These calculated values have been blurred a little, so none is exact

Calculations on Se on P's site next to Si on In's site in zinc-blende InP with approximate HSE06 yield a binding energy for all-neutral constituents of -0.5 eV.
With approximate HSE06, we obtain for Sc on Hf's site next to Ti on Hf's site in HfZrO4 (space group Pc) (an ordered alloy) a binding energy (positive if they attract) (Sc_Hf(-1) + Ti_Hf(0) → Sc_Hf–Ti_Hf(-1)) of 0.11 eV.
With approximate HSE06, we obtain for the Be_Ga-F_N pair in wurtzite GaN a binding energy in the neutral charge state of 4.09 eV.
Calculations on the B_Si-B_Si complex in zircon-type HfSiO4 with approximate HSE06 yield a pair binding energy at total charge -2 of -0.39 eV.
Calculations on a complex of carbon at a nitrogen site and lithium on the aluminum site in wurtzite AlN (space group P63mc) with approximate HSE06 (remark: C_N–Li_Al can rearrange into a lower defect) yield a binding energy (positive if they attract) (C_N(-1) + Li_Al(-2) → C_N–Li_Al(-3)) of -1.65 eV.
Calculations on the nearest-neighbour pair of the Sc-on-Si substitution and Si substituting for C in 4H-SiC with approximate HSE06 yield a binding energy associated with Sc_Si(0) + Si_C(+1) + 2 h⁺ → Sc_Si–Si_C(+3) of 3.38 eV.
With approximate HSE06, we obtain for S on the O site paired with a missing O atom in α-quartz SiO2 an energy gain upon S_O(0) + v_O(0) → S_O–v_O(0) of 0.47 eV.
With approximate HSE06, we obtain for a complex of P at a site normally held by Ge and a vacant Ge site at nearest-neighbour separation in diamond-cubic Ge (space group Fd-3m) a binding energy evaluated at the valence band's top of 0.54 eV.
Calculations on a complex of H at an interstitial site and a vacancy on the O sublattice at nearest-neighbour separation in monoclinic HfO2 with approximate HSE06 (remark: the atom fills the vacancy) yield a binding energy in the neutral charge state of 3.07 eV.
With approximate HSE06, we obtain for Be on C's site next to Mg on C's site in diamond a binding energy (Fermi level at the valence band's top) of 5.54 eV.
With approximate HSE06, we obtain for Li on Ga's site next to Li on Ga's site in β-Ga2O3 a neutral-state association energy of 2.12 eV.
Calculations on one Ta atom in place of a host Mo atom in the first coordination shell of N occupying one S site in 2H-MoS2 with approximate HSE06 yield a binding energy with the Fermi level at mid-gap of -0.33 eV.
Calculations on a complex of substitutional Ag on the Zn sublattice and a Cl atom occupying an O site in wurtzite ZnO with approximate HSE06 yield a binding energy (positive if they attract) (between neutral defects) of 2.4 eV.
With approximate HSE06, we obtain for Si substituting for Y directly beside F occupying one O site in bixbyite Y2O3 a complex binding energy with E_F at mid-gap of 0.26 eV.
With approximate HSE06, we obtain for a nearest-neighbor pair of boron substituting for magnesium and substitutional aluminum on the magnesium sublattice in rock-salt MgO (remark: Al_Mg–B_Mg(-1) has rearranged away from the named sites; Al_Mg–B_Mg can rearrange into a lower defect; some electrons of B_Mg(-2) may be the host's own) a stabilization energy of the pair in Al_Mg(+1) + B_Mg(-2) → Al_Mg–B_Mg(-1) of 1.4 eV.
Calculations on the Si_Zr substitutional defect paired with substitutional Nb on the Zr site at nearest-neighbour distance in monoclinic ZrO2 with approximate HSE06 yield a binding energy in the neutral charge state of 0.38 eV.